Estimates for ideal, clean interfaces

{"compound": "film of tetragonal PrOCl(001) on tetragonal HgI2(001)", "method": "surrogate r2SCAN+rVV10", "work of separation [J/m²]": 0.19}
{"compound": "Pnma IrSi(101) on Pmn21 Cu2HgSiSe4(010)", "method": "surrogate r2SCAN+rVV10", "remark": "this method failed a lab check: work of separation", "work of separation [J/m²]": 1.16}
{"compound": "film of cubic Cu(100) on cubic CdF2(111)", "method": "surrogate r2SCAN+rVV10", "remark": "this method failed a lab check: work of separation", "work of separation [J/m²]": 0.83}
{"compound": "film of orthorhombic ZrO2(100) on cubic LaN(100)", "method": "surrogate r2SCAN+rVV10", "work of separation [J/m²]": 1.94}
{"compound": "film of hexagonal LaGa2(10-11) on tetragonal ZnSnP2(101)", "method": "surrogate r2SCAN+rVV10", "remark": "this method failed a lab check: work of separation", "work of separation [J/m²]": 1.45}
{"compound": "Fm-3m TaN(100) on P3121 IrGe4(10-10)", "method": "surrogate r2SCAN+rVV10", "work of separation [J/m²]": 1.92}
{"compound": "film of cubic LaSe(100) on cubic Cu15Si4(100)", "method": "surrogate r2SCAN+rVV10", "work of separation [J/m²]": 1.7}
{"compound": "Pm-3m HfIr3(111) on Pm-3m SrHg(110)", "method": "surrogate r2SCAN+rVV10", "work of separation [J/m²]": 2.5}
{"compound": "Li(110)–MoSi2(101) interface", "method": "surrogate r2SCAN+rVV10", "remark": "this method has passed no lab check, and failed one on pairs that react", "work of separation [J/m²]": 2.31}
{"compound": "film of orthorhombic CrB4(101) on cubic YZn(100)", "method": "surrogate r2SCAN+rVV10", "work of separation [J/m²]": 3.08}
{"compound": "film of cubic NbO(110) on tetragonal AgLaOS(102)", "method": "surrogate r2SCAN+rVV10", "remark": "this method failed a lab check: work of separation", "work of separation [J/m²]": 1.77}
{"compound": "film of tetragonal Y2BiO2(001) on cubic VIr3(110)", "method": "surrogate r2SCAN+rVV10", "work of separation [J/m²]": 3.2}
{"compound": "film of tetragonal YSi2(103) on cubic AuZn(100)", "method": "surrogate r2SCAN+rVV10", "work of separation [J/m²]": 1.98}
{"compound": "film of hexagonal RhTe(10-10) on cubic Mo3Al2C(100)", "method": "surrogate r2SCAN+rVV10", "work of separation [J/m²]": 2.18}
{"compound": "Ru(0001)–Mo-terminated Mo3Si(001) interface", "method": "surrogate r2SCAN+rVV10", "remark": "this method has passed no lab check, and failed one on pairs that react", "work of separation [J/m²]": 4.43}
{"compound": "film of hexagonal HfB2(10-11) on orthorhombic ScGe(111)", "method": "surrogate r2SCAN+rVV10", "work of separation [J/m²]": 2.4}
{"compound": "P42/mmc PtS(101) on Pc Ag2ZnSiO4(010)", "method": "surrogate r2SCAN+rVV10", "work of separation [J/m²]": 1.25}
{"compound": "film of trigonal HfTe2(0001) on cubic Pd(111)", "method": "surrogate r2SCAN+rVV10", "work of separation [J/m²]": 1.42}
{"compound": "film of orthorhombic Ag3Sn(001) on orthorhombic BaAg2(112)", "method": "surrogate r2SCAN+rVV10", "work of separation [J/m²]": 1.5}
{"compound": "film of hexagonal Nb5N6(0001) on cubic Si(111)", "method": "surrogate r2SCAN+rVV10", "remark": "this method failed a lab check: work of separation", "work of separation [J/m²]": 2.52}
{"compound": "film of hexagonal ScB2(0001) on hexagonal NbB2(0001)", "method": "surrogate r2SCAN+rVV10", "work of separation [J/m²]": 8.45}
{"compound": "film of cubic HfN(100) on orthorhombic LaScO3(100)", "method": "surrogate r2SCAN+rVV10", "remark": "this method failed a lab check: work of separation", "work of separation [J/m²]": 2.04}
{"compound": "film of orthorhombic Ba3GeO(010) on cubic RbCl(100)", "method": "surrogate r2SCAN+rVV10", "work of separation [J/m²]": 0.38}
{"compound": "film of rhombohedral LaCuO3(01-12) on cubic TbTe(100)", "method": "surrogate r2SCAN+rVV10", "work of separation [J/m²]": 4.11}